Read every value below as a machine-learned estimate of what the stated method would give, not as a calculation or measurement. Some random noise has been added.

Here the pair binding strength (energy by which the neutral pair lies below its separate neutral constituents) for the nearest-neighbour configuration of the Ge-on-Si substitution and Na occupying one Si site in silicon is given by surrogate HSE06 as 0.3 eV.
With surrogate HSE06, the binding energy (energy released when two neutral defects form a neutral pair) for a substitutional Sn atom with interstitial C as its nearest neighbour in silicon is about 0.42 eV.
The surrogate HSE06 prediction for the binding energy (cost of moving the two defects far apart, all species neutral) of the first-neighbour pair formed by a single S atom replacing Si and the Sc_i defect in SiGe, ordered as zinc blende (the real alloy is random) is 1.5 eV.
We report the surrogate HSE06 neutral-state binding energy for the Cr_Si substitutional defect immediately neighbouring one Fe atom in place of a host Si atom in SiGe, ordered as zinc blende (the real alloy is random) as 0.22 eV.
The surrogate HSE06 number for the neutral-pair binding energy (positive when the pair is more stable than its separate neutral parts) of the nearest-neighbour configuration of the Nb_Si substitutional defect and Ti on a host lattice site in silicon is 2.3 eV.
Turning to Si (Fd-3m) with Re on a host lattice site sitting right next to Mn occupying one Si site, the surrogate HSE06 binding energy (drop in energy from two distant neutral defects to one neutral pair) amounts to 1.4 eV.
